Estimated by a model fitted to DFT

ML-estimated r2SCAN+rVV10 run on orthorhombic SrZnO2(001) with a cubic Ta(110) overlayer (remark: this method failed a lab check: work of separation) finished: work of separation = 3.45 J/m²
ML-estimated r2SCAN+rVV10 run on tetragonal ZnSnSb2(100) with a tetragonal Na2HgO2(001) overlayer finished: work of separation = 0.19 J/m²
ML-estimated r2SCAN+rVV10 run on cubic RbGeI3(100) with a cubic BaSnO3(100) overlayer finished: work of separation = 0.83 J/m²
ML-estimated r2SCAN+rVV10 run on Os(0001) on WSi2(001) (molybdenum disilicide structure) (remark: this method has passed no lab check, and failed one on pairs that react) finished: work of separation = 4.66 J/m²
ML-estimated r2SCAN+rVV10 run on cubic MnO(100) with a tetragonal CoGa3(001) overlayer (remark: this method failed a lab check: work of separation) finished: work of separation = 1.48 J/m²
ML-estimated r2SCAN+rVV10 run on tetragonal GeO2(100) with a cubic Au(100) overlayer (remark: this method failed a lab check: work of separation) finished: work of separation = 0.57 J/m²
ML-estimated r2SCAN+rVV10 run on cubic Pd(110) with a cubic Pt(111) overlayer finished: work of separation = 3.41 J/m²
ML-estimated r2SCAN+rVV10 run on P63/mmc Mg(0001) on Pm-3n Nb3Pt(111) finished: work of separation = 2.54 J/m²
ML-estimated r2SCAN+rVV10 run on tetragonal Hf2Si(001) with a tetragonal Mo2N(001) overlayer finished: work of separation = 4.45 J/m²
ML-estimated r2SCAN+rVV10 run on rhombohedral MgPdF6(11-20) with a cubic V(100) overlayer (remark: this method failed a lab check: work of separation) finished: work of separation = 5.3 J/m²
ML-estimated r2SCAN+rVV10 run on Cu(111)/InTaO4(−111) (wolframite type) stack (remark: this method failed a lab check: a work of adhesion's change between two substrates) finished: work of separation = 1.11 J/m²
ML-estimated r2SCAN+rVV10 run on trigonal GeO2(10-11) with a tetragonal TaRu(101) overlayer (remark: this method failed a lab check: work of separation) finished: work of separation = 2.79 J/m²
ML-estimated r2SCAN+rVV10 run on tetragonal Si3Ge(112) [diamond structure (110)] with an orthorhombic SrSnO3(010) overlayer finished: work of separation = 1.99 J/m²
ML-estimated r2SCAN+rVV10 run on cubic CdTe(100) with a hexagonal TaSi2(10-10) overlayer (remark: this method failed a lab check: work of separation) finished: work of separation = 1.31 J/m²
ML-estimated r2SCAN+rVV10 run on orthorhombic Cu2HgSiS4(010) with a rhombohedral CdCN2(11-20) overlayer finished: work of separation = 0.57 J/m²
ML-estimated r2SCAN+rVV10 run on orthorhombic Rb2PtS2(011) with a trigonal Ta2C(01-11) overlayer (remark: this method failed a lab check: work of separation) finished: work of separation = 0.91 J/m²